Estimated by a model fitted to DFT

Crystal; Theory; Remark; Work of separation [J/m²]
Pt3Sn (111) on top of TiB (210); ML-r²SCAN+rVV10; this method has passed no lab check, and failed one on pairs that react; 3.99